Formula & Theory & Remark & ΦBn [eV] \\
\hline
Hf4CuSi4/α-Ga2O3(11-20) stack & ML-r²SCAN with HSE06 band edges & this method failed a lab check & 0.21 \\
VNi2 on GaN(000-1) & ML-r²SCAN with HSE06 band edges & this method failed a lab check & 0.77 \\
ScSn2/InAlAs2(110) stack & ML-r²SCAN with HSE06 band edges & this method failed a lab check & 0.33 \\
Y/diamond(111) stack & ML-r²SCAN with HSE06 band edges & this method failed a lab check & 4.04 \\
Nb3Pb/SiGe(001) stack & ML-r²SCAN with HSE06 band edges & this method failed a lab check & 0.57 \\
ScAg4/H-terminated diamond(001) stack & ML-r²SCAN with HSE06 band edges & this method failed a lab check & 4.67 \\
ZrZn2/Si(001) stack, with segregated As & ML-r²SCAN with HSE06 band edges & this method failed a lab check & 0.22 \\
Hf5Ge3/AlN(10-10) stack & ML-r²SCAN with HSE06 band edges & this method failed a lab check & 2.38 \\
YIr2/Ge(111) stack & ML-r²SCAN with HSE06 band edges & this method failed a lab check & 0.47 \\
Co2Si/Si(111) stack, with segregated Li & ML-r²SCAN with HSE06 band edges & this method failed a lab check & 0.44 \\
Au2Ga on Ge(111) & ML-r²SCAN with HSE06 band edges & this method failed a lab check & 0.71 \\
Pt3Sn/ZnSe(001) stack & ML-r²SCAN with HSE06 band edges & this method failed a lab check & 1.16 \\
Ni2P on AlGaSb2(001) & ML-r²SCAN with HSE06 band edges & this method failed a lab check & 0.52 \\
GdSi/c-BN(001) stack & ML-r²SCAN with HSE06 band edges & this method failed a lab check; 4f levels left out & 3.34 \\
Ni3B on c-BN(110) & ML-r²SCAN with HSE06 band edges & this method failed a lab check & 2.83 \\
LaPd5/c-BN(001) stack & ML-r²SCAN with HSE06 band edges & this method failed a lab check & 3.97 \\
ScNiSi/4H-SiC(0001) stack & ML-r²SCAN with HSE06 band edges & this method failed a lab check & 1.29 \\
α-FeSi2/CdTe(001) stack & ML-r²SCAN with HSE06 band edges & this method failed a lab check & 0.48 \\
Pd3Sn/diamond(001) stack & ML-r²SCAN with HSE06 band edges & this method failed a lab check & 4.38 \\
Er/3C-SiC(001) stack & ML-r²SCAN with HSE06 band edges & this method failed a lab check; 4f levels left out & 0.41 \\
YPb3/SiGe(110) stack & ML-r²SCAN with HSE06 band edges & this method failed a lab check & 0.69 \\
LaPd3/GaN(10-10) stack & ML-r²SCAN with HSE06 band edges & this method failed a lab check & 1.10 \\
ZrN/In2AsP(110) stack & ML-r²SCAN with HSE06 band edges & this method failed a lab check & -0.13 \\
Mo3Si on GaN(0001) & ML-r²SCAN with HSE06 band edges & this method failed a lab check & 0.92 \\
Fe5Si3 on Si(110), with segregated As & ML-r²SCAN with HSE06 band edges & this method failed a lab check & 0.31 \\
PdTe/ZnTe(110) stack & ML-r²SCAN with HSE06 band edges & this method failed a lab check & 1.52 \\
YPd3 on AlN(10-10) & ML-r²SCAN with HSE06 band edges & this method failed a lab check & 2.76 \\
Pd2As/Si(110) stack & ML-r²SCAN with HSE06 band edges & this method failed a lab check & 0.62 \\
ScPd2Ga/β-Ga2O3(100) stack & ML-r²SCAN with HSE06 band edges & this method failed a lab check & 0.10 \\
Ti2N/Si(111) stack, with segregated Sc & ML-r²SCAN with HSE06 band edges & this method failed a lab check & 0.31 \\
Zr5Si3/4H-SiC(000-1) stack & ML-r²SCAN with HSE06 band edges & this method failed a lab check & 1.17 \\
TaPd2/6H-SiC(000-1) stack & ML-r²SCAN with HSE06 band edges & this method failed a lab check & 1.06 \\